# Estimates from a network trained on simulations for real and hypothetical materials (not simulated directly)

## V2CS2 [P-3m1], C and S on each other's sites, charge: 0
ML-r²SCAN+rVV10 results
defect formation energy E_form of a closely spaced antisite pair: 3.50 eV

## ZnInSbTe [Pmn21], temperature: 300
ML-r²SCAN+rVV10 results
lattice contribution to the thermal conductivity at 300 K (directional average, single isotope per element, r2SCAN + BTE): 8.5 W/m-K